Approximate values: calculated results with some random noise added.

Based on approximate HSE06, the segregation energy E_seg from the InP interior for B in place of Ga or In at the interface of In0.5Ga0.5As on InP(001) (1.43×10¹⁴ per cm²) is estimated at -0.13 eV.
For an interfacial Cd impurity occupying the Al, Ga or In site in the In0.5Al0.5As-on-In0.5Ga0.5As(001) heterostructure (0.72 × 10¹⁴ atoms per square centimeter), the segregation energy E_seg from the In0.5Al0.5As interior expected from approximate r2SCAN is -0.2 eV.
In the case of interstitial Cu at the Si0.5Ge0.5/Si(001) interface (0.84 × 10¹⁴ atoms per square centimeter) (remark: another sort of site lies lower; the alloy is an ordered stand-in), the segregation energy from bulk Si from approximate r2SCAN is about -0.01 eV.
Estimated segregation energy E_seg from the GaN interior for the In0.25Ga0.75N/GaN(0001) heterojunction with an interfacial F interstitial (2.85 × 10¹⁴ atoms per square centimeter) (approximate r2SCAN): -0.66 eV.
For P in place of Ge or Si at the interface of Si0.5Ge0.5 on Ge(001) (1.55×10¹⁴ per cm²) (remark: the alloy is an ordered stand-in), the segregation energy from bulk Ge at the approximate r2SCAN level of theory is about -0.20 eV.
In approximate r2SCAN, the segregation energy E_seg from the Si0.5Ge0.5 interior associated with interstitial Cu at the Si0.5Ge0.5/Ge(001) interface (1.55 × 10¹⁴ atoms per square centimeter) (remark: another sort of site lies lower; the alloy is an ordered stand-in) is about 0.0 eV.
The approximate r2SCAN result for the segregation energy E_seg from the In0.5Ga0.5As interior of the In0.5Al0.5As/In0.5Ga0.5As(001) heterojunction with an interfacial H interstitial (1.44 × 10¹⁴ atoms per square centimeter) is about 0.0 eV.
The approximate HSE06 segregation energy E_seg from the GaAs interior for interstitial Cu at the GaAs/Ge(001) interface (1.55 × 10¹⁴ atoms per square centimeter) (remark: another sort of site lies lower) is -0.28 eV.
Modelling interstitial O at the Si0.75Ge0.25/Si(001) interface (0.84 × 10¹⁴ atoms per square centimeter) (remark: the alloy is an ordered stand-in; a nearly equal site gives another shift) with approximate r2SCAN, one finds that the segregation energy from bulk Si is -0.02 eV.
For the segregation energy E_seg from the Al0.5Ga0.5As interior of the Sb-on-As substitutional defect at the interface of Al0.5Ga0.5As on (001)-oriented GaAs (1.56 × 10¹⁴ atoms per square centimeter), approximate r2SCAN yields -0.17 eV.
The value we adopt for the approximate HSE06 segregation energy E_seg from the GaAs interior of the Sb-on-As substitutional defect at the interface of Al0.25Ga0.75As on (001)-oriented GaAs (1.56 × 10¹⁴ atoms per square centimeter) is 0.1 eV.
